# Learned estimates of DFT results for real and hypothetical materials

1. Ba4Y2Au5 (P2/m): ML-r2SCAN meta-GGA interband ε2 (1 eV) 30
2. Mn2IrGa (P4/mmm): ML-r2SCAN meta-GGA interband ε2 (1 eV) 30
3. Sc6PtPd (I4/mmm): ML-r2SCAN meta-GGA interband ε2 (1 eV) 33
4. Ni5Cu7 (P-3m1): ML-r2SCAN meta-GGA interband ε2 (1 eV) 31
5. Ca2AuTe (Cmcm): ML-r²SCAN+rVV10 interband ε2 (1 eV) 3.1
6. Ti2RuS4 (C2/m): ML-r2SCAN meta-GGA interband ε2 (1 eV) 25
7. Ti8Co3Ag (P4/mmm): ML-r2SCAN meta-GGA interband ε2 (1 eV) 33
8. Ba2VGa2Pt (P-6m2): ML-r2SCAN meta-GGA interband ε2 (1 eV) 23
9. Ag3NpF8 (I4/mmm): ML-r²SCAN+U interband ε2 (1 eV) 0.49
10. ZrRuPu5 (P4/mmm): ML-r2SCAN meta-GGA interband ε2 (1 eV) 53
11. TiZr2Ru9 (P4/mmm): ML-r2SCAN meta-GGA interband ε2 (1 eV) 54
12. TiCuSi (Pnma): ML-r2SCAN meta-GGA interband ε2 (1 eV) 28
13. YRhAs (C2/m): ML-r²SCAN+rVV10 interband ε2 (1 eV) 18
14. Ca2Mg4ScNb (P3): ML-r2SCAN meta-GGA interband ε2 (1 eV) 37
15. Co4InSe8 (F-43m): ML-r2SCAN meta-GGA interband ε2 (1 eV) 9
16. Ca5Ta6Ag4SnRu3 (Pmm2): ML-r2SCAN meta-GGA interband ε2 (1 eV) 29
17. Hf2ZnGa8Sn2Pd (C2/m): ML-r2SCAN meta-GGA interband ε2 (1 eV) 57
18. CaLaIr4Cu4 (P4/mmm): ML-r2SCAN meta-GGA interband ε2 (1 eV) 36
19. La2Cu3 (Fdd2): ML-r2SCAN meta-GGA interband ε2 (1 eV) 52
20. Ca2La6Mg5Ta2Ni4 (Amm2): ML-r2SCAN meta-GGA interband ε2 (1 eV) 40
21. Zn3InIr2Pt18 (P-6m2): ML-r2SCAN meta-GGA interband ε2 (1 eV) 63
22. Sn3Zn4O (I4/mcm): ML-r2SCAN meta-GGA interband ε2 (1 eV) 45
23. NaSr5Ni8AgBi6As2 (P4/mmm): ML-r2SCAN meta-GGA interband ε2 (1 eV) 20
24. Eu2Au3Al4P (P-4m2): ML-r2SCAN meta-GGA interband ε2 (1 eV) 36